Rough figures, taken from calculations and perturbed at random.

Our approximate r2SCAN+rVV10 with HSE06 band edges estimate of the ΔE$_{c}$ (MoTe$_{2}$ relative to PtO$_{2}$) for monolayer MoTe$_{2}$ stacked on monolayer PtO$_{2}$ is 0.34 eV.
We report the approximate r2SCAN+rVV10 with HSE06 band edges ΔE$_{c}$ (PtSTe relative to PbI$_{2}$) for monolayer PtSTe stacked on monolayer PbI$_{2}$ as about 0.64 eV.
The approximate r2SCAN+rVV10 with HSE06 band edges functional places the ΔE$_{c}$ (ZrNCl relative to In$_{2}$Se$_{3}$-oct) for monolayer ZrNCl stacked on monolayer In2Se3-oct at about 1.11 eV.
The approximate r2SCAN+rVV10 with HSE06 band edges result for the ΔE$_{c}$ (CF relative to In$_{2}$Se$_{3}$-oct) of monolayer CF stacked on monolayer In2Se3-oct is 0.9 eV.
The ΔE$_{c}$ (BiOCl relative to MoSTe) for monolayer BiOCl stacked on monolayer MoSTe (remark: unreliable, as it has next to no gap), according to approximate r2SCAN+rVV10 with HSE06 band edges, is -1.55 eV.
Question: For monolayer InSe stacked on monolayer Mo$_{0.25}$W$_{0.75}$Te$_{2}$, what is the ΔE$_{c}$ (InSe relative to Mo$_{0.25}$W$_{0.75}$Te$_{2}$) in approximate r2SCAN+rVV10 with HSE06 band edges? Answer: 0.0 eV.
